Values estimated by a neural network for known or invented materials:

| Crystal | Space group | Method | Remark | Result |
|---|---|---|---|---|
| amorphous (In2O3)0.233(WO3)0.347(SiO2)0.32(Al2O3)0.1 | - | ML-r²SCAN+rVV10 | a learned potential made the glass | average cation coordination number 4.9 |
| Sr4NS | P2/m | ML-r²SCAN+rVV10 | - | 400–700 nm absorption cross section per volume of a sphere in water in the small-particle limit 16 μm²/μm³ |